# ML estimates for possibly hypothetical materials (not calculations)

[ML-RPBE] (110)-oriented BaK4Si3O9 surface [Ama2, #40]: COOH adsorption energy (RPBE) = 0.11 eV
[ML-RPBE] (101)-oriented Al4MoLu2Ge2 surface [I4/mmm, #139]: CO adsorption energy (RPBE) = -1.44 eV
[an ML model of the study of adsorption in HSE06+D4 (starting from r²SCAN's structures)] (210)-oriented TiHfP surface [Pnma, #62]: E_ads(H) from HSE06+D4 = -1.48 eV
[ML-r²SCAN] (10-12)-oriented Pt3ZrMg2 surface [P-3m1, #164]: r2SCAN-calculated hydrogen adsorption energy ΔE_H = -0.54 eV
[ML-r²SCAN] (112)-oriented AgDyGe2 surface [P4/nmm, #129]: r2SCAN-calculated oxygen adsorption energy ΔE_O = -1.07 eV
[ML-r²SCAN] (100)-oriented In2Cs2Br5 surface [Ima2, #46]: r2SCAN Ead(CH3) = 0.88 eV
[an ML model of the study of adsorption in HSE06 (starting from r²SCAN's structures)] (001)-oriented InZnLiTe3 surface [C222_1, #20]: E_ads(S) from HSE06 = 0.58 eV
[ML-RPBE] (20-3)-oriented Pd8Ni2Mn surface [C2/m, #12]: OH adsorption energy (RPBE) = 0.25 eV